Surrogate-model predictions

We ran estimated r2SCAN+rVV10 on P-3m1 PtTe2(0001) on Fm-3m AgBr(110) (remark: this method failed a lab check: work of separation) and found that its W_sep is 0.43 J m-2.
When Fm-3m Co2MnSi(111) on P4/mmm FePd(001) is calculated with estimated r2SCAN+rVV10, the W_sep is 4.95 J m-2.
We ran estimated r2SCAN+rVV10 on rhombohedral RbLuS2(0001) deposited on cubic NaCl(100) and found that its W_sep is 0.13 J m-2.
We ran estimated r2SCAN+rVV10 on tetragonal BaAl2Te4(100) deposited on tetragonal ScPO4(100) and found that its W_sep is 0.2 J m-2.
We ran estimated r2SCAN+rVV10 on P63/mmc Mo2GaC(0001) on P4/mmm NbRu(110) and found that its W_sep is 5.62 J m-2.
We ran estimated r2SCAN+rVV10 on orthorhombic TiSi(110) deposited on D0a TaNi3(010) and found that its W_sep is 4.42 J m-2.
When monoclinic Hf2Te(001) deposited on cubic YMg(100) is calculated with estimated r2SCAN+rVV10, the W_sep is 1.66 J m-2.
We ran estimated r2SCAN+rVV10 on cubic Mg2Ge(110) deposited on cubic CsBr(110) and found that its W_sep is 0.54 J m-2.
When cubic YMg(100) deposited on defect chalcopyrite ZnAl2Te4(100) is calculated with estimated r2SCAN+rVV10 (remark: this method failed a lab check: work of separation), the W_sep is 1.82 J m-2.
We ran estimated r2SCAN+rVV10 on P4/mbm Nb3B2(110) on P-3m1 TiTe2(0001) and found that its W_sep is 1.9 J m-2.
We ran estimated r2SCAN+rVV10 on tetragonal ZrH2(101) deposited on hexagonal LaGa2(0001) and found that its W_sep is 2.12 J m-2.
We ran estimated r2SCAN+rVV10 on rock-salt TbTe(100) deposited on cubic La(111) and found that its W_sep is 1.33 J m-2.
When cubic YZn(100) deposited on spinel MgIn2S4(100) is calculated with estimated r2SCAN+rVV10 (remark: this method failed a lab check: work of separation), the W_sep is 2.89 J m-2.
When cubic Sr3SnO(110) deposited on hexagonal WC(10-10) is calculated with estimated r2SCAN+rVV10, the W_sep is 1.62 J m-2.
We ran estimated r2SCAN+rVV10 on Fm-3m ZrB12(111) on P-3m1 MgBe2N2(0001) (remark: this method failed a lab check: work of separation) and found that its W_sep is 1.69 J m-2.
When oP10-CrB4(100) deposited on chalcopyrite ZnSnSb2(100) is calculated with estimated r2SCAN+rVV10 (remark: this method failed a lab check: work of separation), the W_sep is 2.37 J m-2.
When cubic LuMg(100) deposited on cubic YH2(111) is calculated with estimated r2SCAN+rVV10, the W_sep is 1.55 J m-2.
When a Tl(0001) coating on CaMoO4(112) (scheelite structure) is calculated with estimated r2SCAN+rVV10 (remark: this method failed a lab check: a work of adhesion's change between two substrates), the W_sep is 0.43 J m-2.
We ran estimated r2SCAN+rVV10 on P-6m2 LiPd(10-11) on P3121 GeO2(10-10) (remark: this method failed a lab check: work of separation) and found that its W_sep is 3.39 J m-2.
We ran estimated r2SCAN+rVV10 on orthorhombic AuSn4(001) deposited on WC-type ZrTe(11-20) and found that its W_sep is 1.25 J m-2.
We ran estimated r2SCAN+rVV10 on hexagonal BN(0001) deposited on tetragonal InGaSb2(001) [zincblende (100)] and found that its W_sep is 0.3 J m-2.
When orthorhombic Mo2C(010) deposited on β-W(110) is calculated with estimated r2SCAN+rVV10, the W_sep is 5.57 J m-2.
When trigonal PtSe2(0001) deposited on cubic YPt3(111) is calculated with estimated r2SCAN+rVV10, the W_sep is 1.51 J m-2.
We ran estimated r2SCAN+rVV10 on orthorhombic TiGe2(010) deposited on orthorhombic CsS(010) (remark: this method failed a lab check: work of separation) and found that its W_sep is 0.78 J m-2.
When palmierite-type Ba3V2O8(0001) deposited on tetragonal LaOF(100) is calculated with estimated r2SCAN+rVV10, the W_sep is 0.71 J m-2.
We ran estimated r2SCAN+rVV10 on cubic ScPt(110) deposited on β-Mo2N(101) and found that its W_sep is 3.68 J m-2.
When Fm-3m Th(100) on Fd-3m Si(100) is calculated with estimated r2SCAN+rVV10 (remark: this method failed a lab check: work of separation), the W_sep is 2.66 J m-2.
We ran estimated r2SCAN+rVV10 on cubic ZrRu(110) deposited on hexagonal NbSe2(0001) and found that its W_sep is 2.33 J m-2.
We ran estimated r2SCAN+rVV10 on P63/mmc Nb2AlC(10-10) on Cmcm CaSO4(100) (remark: this method failed a lab check: work of separation) and found that its W_sep is 0.49 J m-2.
When cubic PbS(100) deposited on orthorhombic BiInO3(110) is calculated with estimated r2SCAN+rVV10, the W_sep is 0.55 J m-2.
When P41212 Ti5Si4(101) on P4/nmm InBi(001) is calculated with estimated r2SCAN+rVV10, the W_sep is 1.7 J m-2.
We ran estimated r2SCAN+rVV10 on Fddd Ag2SeO4(011) on Fd-3m Co3O4(110) and found that its W_sep is 1.39 J m-2.